Approximate values from a learned model for real and hypothetical materials (not first-principles results):

Q: What does ML-r2SCAN with HSE06 band edges give for F on Te's site in BeTe [F-43m] (in the growth that favours it most) (remark: further charges may be stable)?
A: The midgap formation energy is 2.94 eV.

Task: estimate the ML model of the study of a defect (r2SCAN, against HSE06's band edges) result for a Cl substitutional on O in cubic SnBi₁₂O₂₀ [I23, #197] (remark: further charges may be stable).
Answer: ΔHf of the defect at EF = E_VBM + Eg/2 in its most favorable growth limit 0.97 eV

Q: What does ML-r2SCAN+rVV10 with HSE06 band edges give for Cr on Sn's site in Bi3InSn2Se8 [C2/m] (in the growth that favours it most) (remark: further charges may be stable)?
A: The midgap formation energy is 0.74 eV.

Q: What does ML-r2SCAN with HSE06 band edges give for a C substitutional on As in rhombohedral GaBAs₂ [R3m, #160] (in the growth that favours it most) (remark: further charges may be stable)?
A: The midgap formation energy is 1.36 eV.

Q: What does ML-r2SCAN with HSE06 band edges give for a Zr substitutional on Y in tetragonal YPO₄ [I4₁/amd, #141] (in the growth that favours it most) (remark: further charges may be stable)?
A: The midgap formation energy is 0.30 eV.

Task: estimate the ML-r2SCAN+rVV10 with HSE06 band edges result for a S vacancy defect in monoclinic Mg₈AgLu₂LiS₁₂ [P2/m, #10] (in the growth that favours it most) (remark: further charges may be stable).
Answer: midgap formation energy 3.10 eV

Q: What does ML-r2SCAN with HSE06 band edges give for H at an interstitial site in orthorhombic AlF₃ [Cmcm, #63] (in the growth that favours it most) (remark: further charges may be stable)?
A: The midgap formation energy is 1.88 eV.

Task: estimate the ML-r2SCAN with HSE06 band edges result for a Cl substitutional on O in orthorhombic Hf₂MgO₅ [Cmcm, #63] (in the growth that favours it most) (remark: further charges may be stable).
Answer: midgap formation energy -0.15 eV

Q: What does an ML model of the study of a defect (r2SCAN, against HSE06's band edges) give for Ag on Al's site in ZnAlAsSe [R3m] (remark: further charges may be stable)?
A: The ΔHf of the defect at EF = E_VBM + Eg/2 in its most favorable growth limit is 1.78 eV.

Task: estimate the ML model of the study of a defect (r2SCAN, against HSE06's band edges) result for H at an interstitial site in tetragonal BiSr₂BaIBr₂ [P4/mmm, #123] (remark: further charges may be stable).
Answer: ΔHf of the defect at EF = E_VBM + Eg/2 in its most favorable growth limit 1.12 eV

Q: What does ML-r2SCAN with HSE06 band edges give for a Si vacancy defect in monoclinic Zn₂Si₂PAs₃ [C2, #5] (in the growth that favours it most) (remark: further charges may be stable)?
A: The midgap formation energy is 2.15 eV.

Q: What does ML-r2SCAN with HSE06 band edges give for Dy on Y's site in Y4Hf3O12 [P-1] (in the growth that favours it most) (remark: further charges may be stable)?
A: The midgap formation energy is -0.01 eV.

Q: What does ML-r2SCAN with HSE06 band edges give for a Sb substitutional on Sn in cubic Sn₂Hg₃Cs₂ [I2₁3, #199] (in the growth that favours it most) (remark: further charges may be stable)?
A: The midgap formation energy is 0.33 eV.

Task: estimate the ML model of the study of a defect (r2SCAN, against HSE06's band edges) result for a Sn substitutional on Al in cubic AlGa₇P₈ [F4̄3m, #216] (remark: further charges may be stable).
Answer: ΔHf of the defect at EF = E_VBM + Eg/2 in its most favorable growth limit 0.42 eV

Task: estimate the ML-r2SCAN with HSE06 band edges result for N vacancy in ZnGeN2 [Pna21] (in the growth that favours it most) (remark: further charges may be stable).
Answer: midgap formation energy 1.55 eV

Task: estimate the ML model of the study of a defect (r2SCAN+rVV10, against HSE06's band edges) result for Mg at an interstitial site in cubic GaIn₃As₄ [P4̄3m, #215] (remark: further charges may be stable).
Answer: ΔHf of the defect at EF = E_VBM + Eg/2 in its most favorable growth limit 0.70 eV

Q: What does an ML model of the study of a defect (r2SCAN, against HSE06's band edges) give for H at an interstitial site in monoclinic Be₃Si₃B₂N₈ [Pc, #7] (remark: further charges may be stable)?
A: The ΔHf of the defect at EF = E_VBM + Eg/2 in its most favorable growth limit is 2.66 eV.

Task: estimate the ML model of the study of a defect (r2SCAN, against HSE06's band edges) result for interstitial F in Zr3TiO8 [I-42m] (remark: further charges may be stable).
Answer: ΔHf of the defect at EF = E_VBM + Eg/2 in its most favorable growth limit 1.83 eV

Q: What does an ML model of the study of a defect (r2SCAN, against HSE06's band edges) give for interstitial Cr in rhombohedral CrSc₃O₆ [R3̄, #148] (remark: further charges may be stable)?
A: The ΔHf of the defect at EF = E_VBM + Eg/2 in its most favorable growth limit is 2.94 eV.

Task: estimate the ML-r2SCAN with HSE06 band edges result for a Fe substitutional on O in rhombohedral TmCsO₂ [R3̄m, #166] (in the growth that favours it most) (remark: further charges may be stable).
Answer: midgap formation energy 3.68 eV

Task: estimate the ML-r2SCAN with HSE06 band edges result for Fe on K's site in K2Cu2HfTe4 [P312] (in the growth that favours it most) (remark: further charges may be stable).
Answer: midgap formation energy 1.65 eV

Task: estimate the ML-r2SCAN with HSE06 band edges result for interstitial Ca in rhombohedral HfCaN₂ [R3̄m, #166] (in the growth that favours it most) (remark: further charges may be stable).
Answer: midgap formation energy 5.31 eV

Q: What does an ML model of the study of a defect (r2SCAN+rVV10, against HSE06's band edges) give for a Na substitutional on Li in trigonal BiCuLiCs [P3̄m1, #164] (remark: further charges may be stable)?
A: The ΔHf of the defect at EF = E_VBM + Eg/2 in its most favorable growth limit is 0.22 eV.

Q: What does ML-r2SCAN+rVV10 with HSE06 band edges give for a Li substitutional on Te in triclinic Pa₂Ba₄Rb₉SbTe₁₂Se₄ [P1̄, #2] (in the growth that favours it most) (remark: further charges may be stable)?
A: The midgap formation energy is 1.67 eV.

Task: estimate the ML-r2SCAN with HSE06 band edges result for Si on As's site in CuAs [Pbca] (in the growth that favours it most) (remark: further charges may be stable).
Answer: midgap formation energy 1.00 eV

Q: What does ML-r2SCAN+rVV10 with HSE06 band edges give for S on P's site in Ba3Sn2P4 [P21/c] (in the growth that favours it most) (remark: further charges may be stable)?
A: The midgap formation energy is 0.54 eV.

Task: estimate the ML model of the study of a defect (r2SCAN, against HSE06's band edges, with one trapped carrier's self-interaction removed) result for a Mg substitutional on Ta in alumotantite (TaAlO₄) (remark: further charges may be stable).
Answer: ΔHf of the defect at EF = E_VBM + Eg/2 in its most favorable growth limit 2.21 eV

Task: estimate the ML-r2SCAN with HSE06 band edges result for S on F's site in LiHo3Ge2O8F2 [C2/c] (in the growth that favours it most) (remark: further charges may be stable).
Answer: midgap formation energy 2.28 eV

Q: What does an ML model of the study of a defect (r2SCAN+rVV10, against HSE06's band edges) give for a Sb substitutional on Sn in tetragonal Sn₂BeMgAs₄ [I4̄, #82] (remark: further charges may be stable)?
A: The ΔHf of the defect at EF = E_VBM + Eg/2 in its most favorable growth limit is 0.77 eV.

Q: What does ML-r2SCAN with HSE06 band edges give for Cu vacancy in CuAlGeTe4 [I-4] (in the growth that favours it most) (remark: further charges may be stable)?
A: The midgap formation energy is 0.15 eV.

Q: What does ML-r2SCAN with HSE06 band edges give for a Sb substitutional on Te in monoclinic Zn₂MoO₇Te [P2₁, #4] (in the growth that favours it most) (remark: further charges may be stable)?
A: The midgap formation energy is 1.31 eV.

Q: What does ML-r2SCAN with HSE06 band edges give for Zr on V's site in AlVO4 [P-1] (in the growth that favours it most) (remark: further charges may be stable)?
A: The midgap formation energy is 2.56 eV.